# ML estimates for possibly hypothetical materials (not simulated directly)

Q: What does ML-HSE06 give for C7H9Cl3GaN in P-1, triclinic?
A: The estimated E_gap is 4.93 eV.

Task: estimate the ML-HSE06 result for MgAu2CeO4 in Pnnm, orthorhombic.
Answer: estimated E_gap 2.14 eV

Task: estimate the ML-HSE06 result for Ca2ZnBi2P in P21, monoclinic.
Answer: estimated E_gap 0.00 eV

Task: estimate the ML-HSE06 result for Ga2SiGe3As6O24 in P-1, triclinic.
Answer: estimated E_gap 4.32 eV

Task: estimate the ML-HSE06+D3 result for SrCuInSe3 in P21/m.
Answer: estimated E_gap 1.18 eV

Task: estimate the ML-G0W0 with spin-orbit coupling result for Y3Al5S12 in P21/m, monoclinic.
Answer: estimated E_gap 3.59 eV

Task: estimate the ML-HSE06+D3 result for LiCa2CuSeS2 in R3, rhombohedral.
Answer: estimated E_gap 2.96 eV

Task: estimate the ML-HSE06 result for RbBeSbTe3 in P21/m, monoclinic.
Answer: estimated E_gap 1.43 eV

Q: What does ML-HSE06 give for Na5WSbSe8 in P-4?
A: The estimated E_gap is 1.93 eV.

Task: estimate the ML-HSE06 result for Cu3V4O12 in C2/m, monoclinic.
Answer: estimated E_gap 0.00 eV

Q: What does ML-HSE06 give for Sn6SiO8 in F-43m, cubic?
A: The estimated E_gap is 2.24 eV.

Q: What does ML-HSE06 give for Ca3PdAg3 in C2/m, monoclinic?
A: The estimated E_gap is 0.00 eV.

Q: What does ML-HSE06 give for Ag2TeO2 in R-3m, rhombohedral?
A: The estimated E_gap is 0.05 eV.

Q: What does ML-HSE06 give for Ba2MgF7 in C2/c, monoclinic?
A: The estimated E_gap is 1.75 eV.

Q: What does ML-HSE06 give for C12H11NO2S in P-1, triclinic?
A: The estimated E_gap is 3.76 eV.

Q: What does ML-HSE06 give for PmScSiO5 in P21/m, monoclinic (remark: 4f levels left out)?
A: The estimated E_gap is 6.31 eV.

Q: What does ML-HSE06 give for NdCoB5O10 in P21/c, monoclinic (remark: 4f levels left out)?
A: The estimated E_gap is 5.03 eV.

Task: estimate the ML-G0W0 with spin-orbit coupling result for P3TeO9 in P21, monoclinic.
Answer: estimated E_gap 3.95 eV

Task: estimate the ML-HSE06 result for SrMg14NiO16 in Pmmm, orthorhombic.
Answer: estimated E_gap 4.70 eV

Q: What does ML-HSE06 give for Te6H3O2PCl2 in P21, monoclinic?
A: The estimated E_gap is 1.51 eV.

Task: estimate the ML model of an optimally tuned hybrid with spin-orbit coupling result for Na3CdOF3 in P4/mmm.
Answer: estimated E_gap 3.44 eV

Q: What does ML-HSE06 give for Li4OBr2 in I4/mmm, tetragonal?
A: The estimated E_gap is 5.83 eV.

Q: What does ML-G0W0 with spin-orbit coupling give for AgInTeS in I212121, orthorhombic?
A: The estimated E_gap is 1.04 eV.

Task: estimate the ML-HSE06 result for NaNb2VO6 in R3.
Answer: estimated E_gap 1.13 eV